# Values estimated by a neural network for possibly hypothetical materials

| Crystal | Symmetry | Functional | Energy separation between the two highest valence bands [eV] |
|---|---|---|---|
| Ag6Pt2O7 | P2/c, no. 13 | ML-r2SCAN | 0.018 |
| H14Au3C11N25O15 | P-1, no. 2 | ML-r²SCAN+rVV10 | 0.048 |
| Na2Pt(CN)4 | Pccn | ML-r2SCAN | 0.008 |
| C30F18Cl4O6 | P1 | ML-r²SCAN+rVV10 | 0.506 |
| CaSnMoO6 | C2/c, no. 15 | ML-r2SCAN | 0.002 |
| ScNbO4 | Pnc2 | ML-r2SCAN | 0.030 |
| CsSmGeS4 | P2_12_12_1, no. 19 | ML-r²SCAN+rVV10 | 0.001 |
| Ca6PtO8 | Fm-3m, no. 225 | ML-r2SCAN | 0.001 |
| Ba4Fe6O12(SeO4) | I-43m, no. 217 | ML-r2SCAN | 0.000 |
| Si15H12FP3O2 | P-1, no. 2 | ML-r²SCAN+rVV10 | 0.027 |
| Ba4GaNbO8 | P2_1/c, no. 14 | ML-r2SCAN | 0.000 |
| C12H18InO4 | I4mm | ML-r²SCAN+rVV10 | 0.036 |
| AgBr | F-43m, no. 216 | ML-r²SCAN+rVV10 | 0.004 |
| RbSmSiSe4 | P2_12_12_1, no. 19 | ML-r²SCAN+rVV10 | 0.002 |
| Li4PaNO7 | P-4m2, no. 115 | ML-r2SCAN | 0.011 |
| P2Ir3CSe2S | P1, no. 1 | ML-r2SCAN | 0.184 |
| Cs2NaAlSb2 | Ibam | ML-r²SCAN+rVV10 | 0.103 |
| Li7PaO6 | P1, no. 1 | ML-r2SCAN | 0.150 |
| TiICl3 | C2/m | ML-r²SCAN+rVV10 | 0.057 |
| K4LiPrAlCl11 | P-3m1, no. 164 | ML-r²SCAN+rVV10 | 0.005 |
| Fr2GeI2Cl2 | I4/mmm, no. 139 | ML-r²SCAN+rVV10 | 1.579 |
| C14H24N6O12S2Mg | P-1, no. 2 | ML-r²SCAN+rVV10 | 0.076 |
| Na2AuNpO6 | C2/m, no. 12 | ML-r2SCAN | 0.324 |
| CaY2HfS6 | R3, no. 146 | ML-r2SCAN | 0.008 |